- TiInFeO5 [Cmc21, #36]: ML-r2SCAN+U Debye temperature of the mean phonon frequency 695 K
- MgPt5Al2 [C2/c]: ML-DFT (r2SCAN) Debye temperature of the mean phonon frequency 330 K
- Pt3Ge [P63/mmc, #194]: ML-DFT (r2SCAN) Debye temperature of the mean phonon frequency 221 K
- scandium orthoniobate [Pnc2, #30]: ML-DFT (r2SCAN) Debye temperature of the mean phonon frequency 731 K
- pyroxene MnNaGe2O6: ML-r2SCAN+U Debye temperature of the mean phonon frequency 743 K
- CdAlSbTe [Pca21]: ML-DFT (r2SCAN) Debye temperature of the mean phonon frequency 279 K
- Mg4Sb2O [I4/mmm, #139]: ML-r2SCAN+rVV10 Debye temperature of the mean phonon frequency 382 K
- BiSr2Ba2PO [I4mm, #107]: ML-r2SCAN+rVV10 Debye temperature of the mean phonon frequency 249 K
- InCrC3O6 [R-3c, #167]: ML-DFT (r2SCAN) Debye temperature of the mean phonon frequency 1067 K
- SnZn3Tl4As4O16 [P-1, #2]: ML-r2SCAN+rVV10 Debye temperature of the mean phonon frequency 633 K
- Ho2AgS4 [P21/c]: ML-DFT (r2SCAN) Debye temperature of the mean phonon frequency 336 K
- Cr2S2F3 [C2/c]: ML-DFT (r2SCAN) Debye temperature of the mean phonon frequency 527 K
- UAl2O6 [C2/c]: ML-r2SCAN+rVV10 Debye temperature of the mean phonon frequency 820 K
- Nb5As4 [I4/m, #87]: ML-DFT (r2SCAN) Debye temperature of the mean phonon frequency 360 K
- AgAsO4 [C2/c, #15]: ML-DFT (r2SCAN) Debye temperature of the mean phonon frequency 758 K
- ordered Mg0.75Cd0.25S [Pmn21, #31]: ML-DFT (r2SCAN) Debye temperature of the mean phonon frequency 440 K
- AlMnSc3S7 [P63, #173]: ML-DFT (r2SCAN) Debye temperature of the mean phonon frequency 441 K
- Mo2As2Pd3S14 [P2, #3]: ML-r2SCAN+rVV10 Debye temperature of the mean phonon frequency 467 K
- Cs2NaMn(CP)6 [P21/c]: ML-DFT (r2SCAN) Debye temperature of the mean phonon frequency 746 K
- V2CdO4 [Fddd, #70]: ML-r2SCAN+U Debye temperature of the mean phonon frequency 676 K
- AlBeLa3S7 [P63, #173]: ML-DFT (r2SCAN) Debye temperature of the mean phonon frequency 425 K
- In2GeBi2TeS3 [P21]: ML-DFT (r2SCAN) Debye temperature of the mean phonon frequency 274 K
- CoMg2CaH8 [P-3m1, #164]: ML-DFT (r2SCAN) Debye temperature of the mean phonon frequency 1533 K
- sodium trioxovanadate(V) [Pnna, #52]: ML-DFT (r2SCAN) Debye temperature of the mean phonon frequency 717 K